a-ZrTiHfAlOx (Zr:Ti:Hf:Al = 75:10:8:7) by ML-DFT (r2SCAN) (remark: a learned potential made the glass) => static relative permittivity 22.9
CeBaP2 (Fd-3m), antisite Ba on the Ce sublattice by ML-DD-RSH-CAM (remark: further charges may be stable) => trap level Et − Ev (+/0) 0.31 eV
a-SnLiBOx (Sn:Li:B = 62:34:4) by ML-r2SCAN+rVV10 (remark: a learned potential made the glass) => formation energy per atom -1.91 eV per atom
Hg2CuSe3 (Imm2), (001) face by ML-RPBE => RPBE adsorption energy of CO -0.08 eV